## zinc monosulfide [P63mc], point defect Ag_i
an ML model of the study of a defect (r2SCAN, against HSE06's band edges, with one trapped carrier's self-interaction removed) results
remark: further charges may be stable
defect formation energy (DFE) with EF at the center of the band gap, under defect-favoring growth conditions: 2.03 eV

## hafnium(IV) oxide [Pa-3], point defect O_i, in the growth environment that most promotes this defect
ML-r2SCAN with HSE06 band edges results
remark: further charges may be stable
formation energy with the Fermi level at midgap: 1.88 eV

## Li4MoO5 [P-1], point defect Tb_Li, in the growth environment that most promotes this defect
ML-r2SCAN with HSE06 band edges results
remark: further charges may be stable
formation energy with the Fermi level at midgap: -1.26 eV

## HgMg3S4 [P-43m], point defect Li_i, in the growth environment that most promotes this defect
ML-r2SCAN+rVV10 with HSE06 band edges results
remark: further charges may be stable
formation energy with the Fermi level at midgap: 0.23 eV

## Cu2Ga2S3Te [C2], point defect F_Te, in the growth environment that most promotes this defect
ML-r2SCAN with HSE06 band edges results
remark: further charges may be stable
formation energy with the Fermi level at midgap: 1.40 eV

## AlCa4Ga7O16 [P21], point defect Ga_Ca, in the growth environment that most promotes this defect
ML-r2SCAN with HSE06 band edges results
remark: further charges may be stable
formation energy with the Fermi level at midgap: 0.75 eV

## alpha-dimagnesium tricarbide, point defect H_i
an ML model of the study of a defect (r2SCAN, against HSE06's band edges, with one trapped carrier's self-interaction removed) results
remark: further charges may be stable
defect formation energy (DFE) with EF at the center of the band gap, under defect-favoring growth conditions: 1.56 eV

## barium aluminum sulfide [Fddd], point defect In_Al, in the growth environment that most promotes this defect
ML-r2SCAN with HSE06 band edges results
remark: further charges may be stable
formation energy with the Fermi level at midgap: 0.20 eV

## In4S5Se [Pmmn], point defect C_S, in the growth environment that most promotes this defect
ML-r2SCAN+rVV10 with HSE06 band edges results
remark: further charges may be stable
formation energy with the Fermi level at midgap: 3.19 eV

## CuIrPtS4 [Imma], point defect Co_Cu, in the growth environment that most promotes this defect
ML-r2SCAN with HSE06 band edges results
remark: further charges may be stable
formation energy with the Fermi level at midgap: 0.37 eV

## Ag4CdS7Si2 [Cc], point defect H_i, in the growth environment that most promotes this defect
ML-r2SCAN with HSE06 band edges results
remark: further charges may be stable
formation energy with the Fermi level at midgap: 1.42 eV

## NaErO2 [C2/c], N on O's site, in the growth that favours it most
ML-r2SCAN with HSE06 band edges results
remark: further charges may be stable
formation energy with the Fermi level at midgap: 1.49 eV

## InSe [C2/m], As on Se's site, in the growth that favours it most
ML-r2SCAN+rVV10 with HSE06 band edges results
remark: further charges may be stable
formation energy with the Fermi level at midgap: 0.74 eV

## InO [I4/mmm], Cl on O's site, in the growth that favours it most
ML-r2SCAN with HSE06 band edges results
remark: further charges may be stable
formation energy with the Fermi level at midgap: 0.84 eV

## Ba2BiMgSb [Cmc21], point defect Sm_Ba, in the growth environment that most promotes this defect
ML-r2SCAN+rVV10 with HSE06 band edges results
remark: further charges may be stable
formation energy with the Fermi level at midgap: 0.41 eV

## Al8Fe7GaOs8Ta8 [P-1], point defect V_Ta, in the growth environment that most promotes this defect
ML-r2SCAN with HSE06 band edges results
remark: further charges may be stable
formation energy with the Fermi level at midgap: 2.21 eV